{"formula": "TaNi2Ga on Si(001), with segregated S", "xc": "ML-r2SCAN with HSE06 band edges", "remark": "this method failed a lab check", "n-type Schottky barrier [eV]": 0.40}
{"formula": "TiTeSe4 homobilayer", "xc": "ML-r2SCAN+rVV10", "remark": "this method failed a lab check", "reversible work of separation per unit interface area [J/m2]": 0.293}